Surrogate-model predictions

Pt (111) (Fm-3m)/InGaP2 (112) (P-4m2) [zincblende (110)] junction | estimated r2SCAN+rVV10 (remark: this method failed a lab check: work of separation) | work of separation 2.86 J/m²
ScPt (111) (Pm-3m)/AlInAs2 (100) (P-4m2) [zincblende (110)] junction | estimated r2SCAN+rVV10 (remark: this method failed a lab check: work of separation) | work of separation 1.91 J/m²
SrSn (010) (Cmcm)/YSi (001) (Cmcm) junction | estimated r2SCAN+rVV10 | work of separation 1.21 J/m²
Nb3Te (110) (Pm-3n)/NbN (10-10) (P-6m2) junction | estimated r2SCAN+rVV10 | work of separation 3.71 J/m²
MoSe2 (0001) (P6_3/mmc)/Bi2O2Se (101) (I4/mmm) junction | estimated r2SCAN+rVV10 | work of separation 0.36 J/m²
CuAl (10-1) (C2/m)/Pt (111) (Fm-3m) junction | estimated r2SCAN+rVV10 | work of separation 4.43 J/m²
ThNi2 (10-11) (P6/mmm)/Bi (0001) (R-3m) junction | estimated r2SCAN+rVV10 | work of separation 1.38 J/m²
P42/mnm MoO2(001) on Cmmm CdUO4(010) | estimated r2SCAN+rVV10 (remark: this method failed a lab check: work of separation) | work of separation 1.54 J/m²
La (001) deposited on Ru-terminated caesium chloride-type RuSi (111) | estimated r2SCAN+rVV10 (remark: this method has passed no lab check, and failed one on pairs that react) | work of separation 3.75 J/m²
Pm-3m LaCd(100) on P-3m1 SrMg2As2(0001) | estimated r2SCAN+rVV10 (remark: this method failed a lab check: work of separation) | work of separation 1.27 J/m²
Pmmn CuTe(001) on Fmmm Rb2P3(111) | estimated r2SCAN+rVV10 (remark: this method failed a lab check: work of separation) | work of separation 0.5 J/m²
Cmcm Hf3AlN(001) on Pm-3m ErMg(100) | estimated r2SCAN+rVV10 | work of separation 2.55 J/m²
PaOBr3 (10-1) (C2/m)/KMgF3 (100) (Pm-3m) junction | estimated r2SCAN+rVV10 | work of separation 0.2 J/m²
Ta (111) (Im-3m)/NdMg2 (111) (Fd-3m) junction | estimated r2SCAN+rVV10 | work of separation 3.04 J/m²
Pm-3m PrCd(110) on P-421m BaTe3(100) | estimated r2SCAN+rVV10 (remark: this method failed a lab check: work of separation) | work of separation 1.82 J/m²
Ti2C (100) (Fd-3m)/Cu2ZnSiTe4 (001) (I-42m) junction | estimated r2SCAN+rVV10 (remark: this method failed a lab check: work of separation) | work of separation 1.73 J/m²
MgB4 (100) (Pnma)/GeTe (111) (Fm-3m) junction | estimated r2SCAN+rVV10 | work of separation 0.98 J/m²
MoTe2 (001) (P2_1/m)/TiAl (001) (P4/mmm) junction | estimated r2SCAN+rVV10 | work of separation 2.08 J/m²
YB2 (11-20) (P6/mmm)/Zr3Ge (100) (P4_2/n) junction | estimated r2SCAN+rVV10 | work of separation 3.3 J/m²
Cmcm SrSn(010) on Cmcm Zr3AlN(010) | estimated r2SCAN+rVV10 | work of separation 1.71 J/m²
YH2 (111) (Fm-3m)/Pd (111) (Fm-3m) junction | estimated r2SCAN+rVV10 | work of separation 3.39 J/m²
TaIr3 (111) (Pm-3m)/CuBSe2 (103) (I-42d) junction | estimated r2SCAN+rVV10 (remark: this method failed a lab check: work of separation) | work of separation 1.78 J/m²
R-3m KDyS2(10-14) on P63/mmc CaIn2P2(10-10) | estimated r2SCAN+rVV10 | work of separation 0.67 J/m²
Ti (0001) (P6_3/mmc)/Sr3BiN (110) (Pm-3m) junction | estimated r2SCAN+rVV10 (remark: this method failed a lab check: work of separation) | work of separation 1.19 J/m²
R-3m Ti5Al2C3(0001) on Fm-3m Al(110) | estimated r2SCAN+rVV10 | work of separation 3.52 J/m²
Au (001) deposited on anti-rutile-type Ti2N (111) | estimated r2SCAN+rVV10 (remark: this method has passed no lab check, and failed one on pairs that react) | work of separation 2.86 J/m²
Nb2C (100) (Pnma)/Sm2O2S (01-11) (P-3m1) junction | estimated r2SCAN+rVV10 (remark: this method failed a lab check: work of separation) | work of separation 2.16 J/m²
Tc (0001) (P6_3/mmc)/Na (111) (Im-3m) junction | estimated r2SCAN+rVV10 | work of separation 1.51 J/m²
P63/mmc CuScO2(11-20) on Fd-3m Si(110) | estimated r2SCAN+rVV10 | work of separation 1.92 J/m²
NiTe2 (0001) (P-3m1)/Sr3Ti2O7 (001) (I4/mmm) junction | estimated r2SCAN+rVV10 (remark: this method failed a lab check: work of separation) | work of separation 0.38 J/m²
CoGe (001) (C2/m)/BN (110) (F-43m) junction | estimated r2SCAN+rVV10 (remark: this method failed a lab check: work of separation) | work of separation 1.73 J/m²
Fm-3m HfC(100) on Pm-3m SrTiO3(110) | estimated r2SCAN+rVV10 (remark: this method failed a lab check: work of separation) | work of separation 1.55 J/m²